# Output of a DFT surrogate for known or invented materials (not calculations)

ML-r2SCAN run on Au3Ta electrode on amorphous ZrO2 (remark: a learned potential made the glass) finished: unrelaxed work of separation = 1.0 J m-2
ML-r2SCAN run on SbCa electrode on amorphous Al2O3 (remark: a learned potential made the glass) finished: unrelaxed work of separation = 1.6 J m-2
ML-r2SCAN run on crystalline Zr3Mo electrode on amorphous ZrO2, with 2 interfacial O atoms per nm² (remark: a learned potential made the glass) finished: unrelaxed work of separation = 4.0 J m-2
ML-r2SCAN run on largely disordered Ta3Sr electrode on amorphous Al2O3 (remark: a learned potential made the glass) finished: unrelaxed work of separation = 3.6 J m-2
ML-r2SCAN run on largely disordered LuY electrode on amorphous Al2O3, with 4.5 interfacial O atoms per nm² (remark: a learned potential made the glass) finished: unrelaxed work of separation = 4.2 J m-2
ML-r2SCAN run on largely disordered PtTl electrode on amorphous HfO2 (remark: a learned potential made the glass) finished: unrelaxed work of separation = 0.6 J m-2
ML-r2SCAN run on crystalline NbTaN2 electrode on amorphous HfSiO4, with 7 interfacial O atoms per nm² (remark: a learned potential made the glass) finished: unrelaxed work of separation = 2.8 J m-2
ML-r2SCAN run on crystalline MoTa electrode on amorphous HfSiO4 (remark: a learned potential made the glass) finished: unrelaxed work of separation = 2.0 J m-2